Machine-learning estimates, not calculations

At the ML-estimated r²SCAN+rVV10 level, α-W(100) with a cubic ScPd3(110) overlayer shows a work of separation W_sep of 4.6 J/m2. According to ML-estimated r²SCAN+rVV10, Fm-3m Pd(100) on Pnma Co2Si(101) has a work of separation W_sep of 4.3 J/m2. According to ML-estimated r²SCAN+rVV10, trigonal Sm2O2Se(01-11) with an orthorhombic CuTe(001) overlayer (remark: this method failed a lab check: work of separation) has a work of separation W_sep of 0.2 J/m2. According to ML-estimated r²SCAN+rVV10, R-3m RbTmO2(0001) on R-3m RbDyO2(10-14) has a work of separation W_sep of 0.3 J/m2. According to ML-estimated r²SCAN+rVV10, pyrochlore Ca2Ta2O7(100) with an orthorhombic Ca2Si(001) overlayer has a work of separation W_sep of 1.8 J/m2. According to ML-estimated r²SCAN+rVV10, δ-Ni2Si(001) with a hexagonal NbSe2(0001) overlayer has a work of separation W_sep of 1.4 J/m2. According to ML-estimated r²SCAN+rVV10, cubic Mo3Ge(100) with a hexagonal Co(0001) overlayer has a work of separation W_sep of 4.1 J/m2. At the ML-estimated r²SCAN+rVV10 level, tetragonal Nb5Ge3(110) with a bcc K(100) overlayer shows a work of separation W_sep of 1.2 J/m2. At the ML-estimated r²SCAN+rVV10 level, trigonal NiTe2(0001) with a hexagonal WN(10-10) overlayer shows a work of separation W_sep of 0.5 J/m2. According to ML-estimated r²SCAN+rVV10, P-6m2 NbN(10-10) on P4/mmm NbRu(111) has a work of separation W_sep of 4 J/m2. According to ML-estimated r²SCAN+rVV10, rhombohedral LiRhO2(10-14) with a tetragonal YSi2(101) overlayer (remark: this method failed a lab check: work of separation) has a work of separation W_sep of 2.8 J/m2. According to ML-estimated r²SCAN+rVV10, I4/mmm WSi2(101) on P-6m2 WC(10-10) has a work of separation W_sep of 3.8 J/m2. At the ML-estimated r²SCAN+rVV10 level, cubic BeSe(110) with a rhombohedral ZnSnF6(01-12) overlayer shows a work of separation W_sep of 0.8 J/m2. At the ML-estimated r²SCAN+rVV10 level, a Sr(001) coating on Ti-ended tetragonal perovskite-structured PbTiO3(100) (remark: this method failed a lab check: a work of adhesion's change between two substrates) shows a work of separation W_sep of 2 J/m2. At the ML-estimated r²SCAN+rVV10 level, a CuZn(110) coating on andalusite-structured Al2SiO5(001) (remark: this method failed a lab check: a work of adhesion's change between two substrates) shows a work of separation W_sep of 0.8 J/m2. At the ML-estimated r²SCAN+rVV10 level, orthorhombic Sb2S3(101) with a monoclinic Zn2V2O7(111) overlayer shows a work of separation W_sep of 0.4 J/m2.